Sc₂Hf₃Ir₃Cu₂Sn₂Sb₃ (R3m) / ML-DD-r²SCANH with spin-orbit coupling / excess of the least direct gap over the band gap by DD-r2SCANH 0.365 eV
AuGe₂O₃(BO₃) (P31m) / ML-r²SCAN with spin–orbit coupling / valence spin splitting coefficient α 0.1292 eV Å
KRb₃Rh₂O₆ (C2/m) / ML-r²SCAN / density 4.84 g/cm³
MgCo₄Ag₆Sn₁₁ (C2/m) / ML-r²SCAN / elastic constant (C44) 32.2 GPa
La₂Ru₃B₅ (C2) / ML-r²SCAN / Debye temperature 421 K
IrLaGa₂ (Cmcm) / ML-r²SCAN / universal anisotropy index 3.5
Fm3̄m LiCl (100) deposited on P6₃/m LaBr₃ (101̄1) / ML-r²SCAN+rVV10 / interface dipole -0.18 eV
TiCo₁₄Sn (P4/mmm) / ML-r²SCAN / spin polarisation of current 53 %